Rough figures, taken from calculations and perturbed at random.

In approximate r2SCAN, the 3D migration energy barrier Em associated with diffusion of interstitial manganese in tetragonal strontium titanate (I4/mcm, #140, charge state +2, unpaired electrons: 3) (remark: If the spin changes on the way, to 5 unpaired electrons, the barrier in r2SCAN in the smaller cell could be as low as 1.53 eV) is about 1.69 eV.
Turning to the complex formed by a gallium dopant on a zirconium site and a vacancy on the oxygen sublattice in monoclinic zirconia (P21/c, #14), the approximate HSE06 Eb for Ga(Zr)^{-} + V(O)^{-} + e⁻ → (Ga(Zr)-V(O))^{3-} (> 0 is attractive) amounts to about 1.43 eV.
For Si on La's site in hexagonal La2O3 (P-3m1), we find the approximate HSE06 metastable (-/0) acceptor level below the conduction band to be 0.7 eV.
Approximate r2SCAN+rVV10 with HSE06 band edges | the titanium aluminide (001) [P4/mmm]/GeAsSe(001) [Pnna] interface (remark: this method failed a lab check: a barrier's change between two metals on one substrate) | EF − Ev at the interface | about 1.31 eV
Our approximate r2SCAN with hybrid band edges estimate of the CBO (Ga0.6Al0.4O1.5 minus MoS2) for a 1L molybdenum disulfide channel with an amorphous Ga0.6Al0.4O1.5 dielectric (remark: a learned potential made the glass; this method failed its lab check) is 0.81 eV.
Based on approximate r2SCAN, the unrelaxed W_sep for amorphous zirconia with a NbSb metal gate (remark: a learned potential made the glass) is estimated at about 0.60 J/m2.
Here the migration barrier within the (0 0 1) plane for diffusion of interstitial antimony in rhombohedral lithium tantalate (R3c, #161, charge state +3) is given by approximate r2SCAN as about 4.13 eV.
Property: migration barrier Em in the [0 0 1] direction; system: diffusion of interstitial iron in corundum alumina (R-3c, #167, charge state +3, unpaired electrons: 1) (remark: 1 of the search's elastic bands or relaxations gave no result, which could hide a lower path; If the spin changes on the way, to 3 unpaired electrons, the barrier in r2SCAN in the smaller cell could be as low as 3.35 eV; If the spin changes on the way, to 5 unpaired electrons, the barrier in r2SCAN could be as low as 2.87 eV; In HSE06 the form with 5 unpaired electrons is 0.38 eV lower, and its own barrier is 2.80 eV); approximate r2SCAN value: about 3.6 eV.
The approximate r2SCAN number for the unrelaxed W_sep of amorphous alumina with a crystalline Pt3Ta metal gate, with 7 interfacial O atoms per nm² (remark: a learned potential made the glass) is 2.11 J/m2.
The approximate r2SCAN+rVV10 value of the work of separation W_sep for a film of MnGa(110) [P4/mmm] on cadmium selenide (11-20) [P63mc] (remark: this method failed a lab check: work of separation) is 0.65 J/m2.
Checked the approximate HSE06 relative energy when substituting for Si in the bulk-like region of Si (main interface site = 0) for aluminum occupying Ge or Si lattice sites at the interface of Si0.75Ge0.25 on (001)-oriented silicon (incorporated dose: 1.69x10^14 at/cm2) (remark: the alloy is an ordered stand-in) and got 0.17 eV.
For the complex formed by a sulfur dopant on a nitrogen site and a scandium dopant on an aluminum site in aluminum nitride, we find the approximate HSE06 Eb for Fermi level at the valence band maximum (> 0 is attractive) to be 0.3 eV.
Next is aluminum occupying Ge or Si lattice sites at the interface of Si0.75Ge0.25 on (110)-oriented silicon (incorporated dose: 1.19x10^14 at/cm2) (remark: the alloy is an ordered stand-in), where approximate HSE06 puts the dopant energy at the interface relative to that in bulk Si0.75Ge0.25 at about 0.02 eV.
For the conduction-band offset (In0.25Ga0.75N minus In0.125Ga0.875N) of the junction between InxGa1−xN (x = 0.125) and InxGa1−xN (x = 0.25) on a (0001) In0.3125Al0.6875N substrate, approximate HSE06+SOC yields about -0.4 eV.
[approximate r2SCAN] The shift of ΔEv and ΔEc (Si − Si0.75Ge0.25) for O in an interfacial interstitial site of the Si-on-Si0.75Ge0.25(001) heterostructure (incorporated dose: 1.66x10^14 at/cm2) (remark: the alloy is an ordered stand-in; a nearly equal site gives another shift) is -0.05 eV.
Approximate r2SCAN+rVV10 with HSE06 band edges puts the Ec − EF at the interface for I41/amd YSi2(101) on P-3m1 Ce2N2Se(01-11) (remark: this method failed a lab check: a barrier's change between two metals on one substrate) at 0.61 eV.
Density functional theory with approximate r2SCAN+rVV10 with HSE06 band edges puts the conduction-band offset (Mg(OH)2 minus GaS) for Mg(OH)2 on GaS at about 2.85 eV.
